cubic potassium zinc fluoride (100)/hexagonal molybdenum ditelluride (0001)
functional: ML-r2SCAN+rVV10
remark: this method failed a lab check
work of separation: 0.4 J/m²

orthorhombic lanthanum yttrium oxide (100)/trigonal ThCu2P2(10-11)
functional: ML-r2SCAN+rVV10
remark: this method failed a lab check
work of separation: 1.1 J/m²

cubic HoMg(110)/monoclinic zirconia(110)
functional: ML-r2SCAN+rVV10
remark: this method failed a lab check
work of separation: 2.0 J/m²

monoclinic zinc metavanadate (001)/rhombohedral SnSb2Te4(0001)
functional: ML-r2SCAN+rVV10
remark: this method failed a lab check
work of separation: 0.3 J/m²